Surrogate-model predictions

{"compound": "P6_3/mmc Nb2AlC(0001)/Pn-3m SiC2N4(111) interface", "method": "ML-estimated r2SCAN+rVV10", "remark": "this method failed a lab check: work of separation", "work of separation [J/m²]": 2.29}